All values below are estimates from a machine-learned model of what the named method would give, not calculations or measurements. Some random noise has been added.

Using estimated r2SCAN meta-GGA, we find that the interfacial dopant segregation energy for magnesium occupying one Si site located at the SiGe (110)/Gd boundary (remark: an idealized interface) is about -1.71 eV.
Going by estimated r2SCAN meta-GGA, the minimum segregation energy (interface minus semiconductor interior, at the most favourable site) for the VGe₂/Si (111) heterointerface hosting zinc substituting for Si (remark: an idealized interface) should be -1.77 eV.
Density functional theory with estimated HSE06 hybrid DFT puts the binding energy of the complex (isolated defects minus complex) for neutral pair from neutral constituents for C on O's site next to Sb on Si's site in α-quartz SiO2 (P3221) at 5.2 eV.
If you need the binding energy of the complex (neutral pair from neutral constituents, energy cost of separating the pair) for a La–O defect pair ($\mathrm{La_{Ge}}$–$\mathrm{O_{Ge}}$) in zinc-blende SiGe (ordered alloy structure), estimated HSE06 hybrid DFT gives about 3.5 eV.
Estimated r2SCAN meta-GGA predicts the relaxed interfacial work of separation for the interface between TiN (001) and La-terminated X1 oxyorthosilicate-type La₂SiO₅ (010) containing nitrogen at 8.1 atoms per nm² (remark: not checked against measurements) to be 0.5 J/m².
If estimated HSE06 hybrid DFT is used for the O–Cr complex (OGe–CrGe) in zinc-blende Si0.5Ge0.5 (ordered alloy), the resulting association energy for neutral defects (energy cost of separating the pair) is about 0.8 eV.
For a S_Te-Nb_Cd pair in cadmium(II) telluride, the estimated HSE06 hybrid DFT pairing energy (neutral pair from neutral constituents, isolated defects minus complex) is 0.55 eV.
Based on estimated HSE06 hybrid DFT, the sequential binding energy (energy with which the preformed neutral cluster holds one further neutral interstitial) for the Mn_i defect trapped by a single Ge2V defect in Si-I is estimated at about 3.6 eV.
We consider the C_i–Sn_Ge pair in zinc blende Si0.5Ge0.5 (F-43m, ordered alloy), for which the estimated HSE06 hybrid DFT association energy for neutral pair from neutral constituents (energy cost of separating the pair) is 0.17 eV.
The complex binding energy for neutral pair from neutral constituents (energy released on pairing) that estimated HSE06 hybrid DFT assigns to a complex of a vacant indium site and a germanium-for-gallium substitution ($\mathrm{Va_{In}}$–$\mathrm{Ge_{Ga}}$) in CuAu-I ordered InGaAs$_2$ (atomically ordered alloy) is about 0.62 eV.
